barium indium tantalate in #225 | ML-HSE06 hybrid DFT | high-frequency relative permittivity 4.11
LaInSn₂ in #123 | ML-r2SCAN meta-GGA | formation enthalpy -0.57 eV per atom
amorphous 53HfO₂·29ZrO₂·18SiO₂ | ML-r²SCAN+rVV10 (remark: a learned potential made the glass) | material density 7.03 g cm⁻³
SrNiCu₄ in #65 | ML-r²SCAN, from the Fermi surface | directionally averaged Drude plasma energy 4.68 eV
K₃Al₂P₃ in #11 | ML-r2SCAN meta-GGA | formation enthalpy -0.74 eV per atom
CaPb₂S₃ in #12 | ML-r²SCAN+rVV10 | formation enthalpy -1.27 eV per atom
Ag₃LaAs₂ in #164 | ML-r2SCAN meta-GGA (remark: without LO-TO splitting) | highest optical phonon frequency at Γ 176 cm-1
amorphous Hf0.8Sr0.2O1.8 on InP | ML-r²SCAN with hybrid band edges (remark: a learned potential made the glass; this method failed a lab check) | conduction-band offset ΔE_c (barrier for electrons) 2.71 eV
LaV₂O₆(IO₃) in #57, F at the O position (F_{O}) | ML-HSE06 hybrid DFT (remark: further charges may be stable) | (+/0) CTL above the VBM 2.89 eV
a-Ge₉Si₄₃Te₄₈ | ML-r2SCAN meta-GGA (remark: a learned potential made the glass) | static k value 13.3
Mg₄Te₃S in #215, Te self-interstitial (Teᵢ) | ML-r²SCAN with HSE06 band edges (remark: further charges may be stable) | (+/0) CTL above the VBM 0.63 eV
amorphous Ta38Si33La18Ti11 oxide | ML-r2SCAN meta-GGA (remark: a learned potential made the glass) | formation energy per atom (ΔE_f) -3.10 eV per atom